Surrogate-model predictions

Na(110) on GeO2(100) (rutile structure) by estimated r2SCAN+rVV10 (remark: this method failed a lab check: a work of adhesion's change between two substrates) => ideal work of separation 1.4 J/m²
Ibam Ti6Ge5(011) on Pm-3m CoGa(110) by estimated r2SCAN+rVV10 => ideal work of separation 3.2 J/m²
Ag(111) on La-ended La2SiO5(010) (X1 oxyorthosilicate structure) by estimated r2SCAN+rVV10 (remark: this method failed a lab check: a work of adhesion's change between two substrates) => ideal work of separation 0.9 J/m²
P63/mmc Ti(0001) on P21/c HfO2(10-1) by estimated r2SCAN+rVV10 (remark: this method failed a lab check: work of separation) => ideal work of separation 2.4 J/m²
rhombohedral Al2O3 (0001) on trigonal CaMg2Sb2 (0001) by estimated r2SCAN+rVV10 => ideal work of separation 2.4 J/m²
Mn5Si3-type Ti5Si3 (10-10) on tetragonal Sr2ZnN2 (001) by estimated r2SCAN+rVV10 (remark: this method failed a lab check: work of separation) => ideal work of separation 2.1 J/m²
orthorhombic Ag2GeO3 (010) on trigonal AlPO4 (10-10) by estimated r2SCAN+rVV10 => ideal work of separation 0.7 J/m²
rhombohedral Sb (0001) on hexagonal Cr2AlC (0001) by estimated r2SCAN+rVV10 => ideal work of separation 2.1 J/m²
cubic LaPt2 (111) on trigonal GeO2 (10-10) by estimated r2SCAN+rVV10 (remark: this method failed a lab check: work of separation) => ideal work of separation 4 J/m²
cubic LaPb3 (100) on tetragonal PtS (001) by estimated r2SCAN+rVV10 (remark: this method failed a lab check: work of separation) => ideal work of separation 1.6 J/m²
Cmcm ZrSi2(010) on P63mc AlN(11-20) by estimated r2SCAN+rVV10 (remark: this method failed a lab check: work of separation) => ideal work of separation 3.2 J/m²
Fd-3m MgIn2S4(100) on Ibam SiS2(010) by estimated r2SCAN+rVV10 => ideal work of separation 0.2 J/m²
tetragonal Ti3Ge (110) on cubic Sc3InN (110) by estimated r2SCAN+rVV10 => ideal work of separation 2.2 J/m²
TiSi2 (010) [Cmcm] on CuAu-type NbIr (101) by estimated r2SCAN+rVV10 => ideal work of separation 4.5 J/m²
fluorite-structured ThO2 (110)–La (111) interface by estimated r2SCAN+rVV10 (remark: this method failed a lab check: a work of adhesion's change between two substrates) => ideal work of separation 1.5 J/m²
NaCl-type InTe (111) on cubic VH2 (110) by estimated r2SCAN+rVV10 => ideal work of separation 1.1 J/m²
orthorhombic SrGd2O4 (001) on cubic MgTe2 (110) by estimated r2SCAN+rVV10 => ideal work of separation 0.7 J/m²
cubic LaH2 (111) on hexagonal perovskite Ba5Ta4O15 (0001) by estimated r2SCAN+rVV10 (remark: this method failed a lab check: work of separation) => ideal work of separation 0.7 J/m²
B2 YbIn (110) on cubic Rb2PbCl6 (110) by estimated r2SCAN+rVV10 (remark: this method failed a lab check: work of separation) => ideal work of separation 2.4 J/m²
hexagonal NbAu2 (11-20) on face-centered cubic Au (100) by estimated r2SCAN+rVV10 => ideal work of separation 3.1 J/m²
P63/mmc Mg(0001) on Pnma Ru2Si(100) by estimated r2SCAN+rVV10 => ideal work of separation 3.4 J/m²
NaCl-type TbAs (100) on cubic Li2AgSb (100) by estimated r2SCAN+rVV10 (remark: this method failed a lab check: work of separation) => ideal work of separation 0.9 J/m²
cubic VN (100) on orthorhombic BaZnF4 (010) by estimated r2SCAN+rVV10 (remark: this method failed a lab check: work of separation) => ideal work of separation 0.7 J/m²
monoclinic ZrS3 (001) on tetragonal Ba3SiO5 (112) by estimated r2SCAN+rVV10 => ideal work of separation 0.4 J/m²
tetragonal MoO2 (100) on tetragonal FeF2 (101) by estimated r2SCAN+rVV10 (remark: this method failed a lab check: work of separation) => ideal work of separation 1.7 J/m²
R3m MoS2(0001) on Fm-3m Rb2Se(111) by estimated r2SCAN+rVV10 => ideal work of separation 0.3 J/m²
rhombohedral Sb2TeSe2 (0001) on orthorhombic Ag2BaSnSe4 (010) by estimated r2SCAN+rVV10 => ideal work of separation 0.2 J/m²
orthorhombic ZrSi (010) on trigonal CaSb2O6 (10-12) by estimated r2SCAN+rVV10 (remark: this method failed a lab check: work of separation) => ideal work of separation 1.6 J/m²
P3121 B2O3(01-11) on F-43m ZnTe(110) by estimated r2SCAN+rVV10 => ideal work of separation 0.2 J/m²
tetragonal Nb5Si3 (110) on monoclinic MoO2 (100) by estimated r2SCAN+rVV10 => ideal work of separation 2.9 J/m²
orthorhombic Y3Ge5 (010) on monoclinic TaAs2 (20-1) by estimated r2SCAN+rVV10 => ideal work of separation 1.8 J/m²
β-BeO2H2 (001) on cubic BaS (100) by estimated r2SCAN+rVV10 => ideal work of separation 0.7 J/m²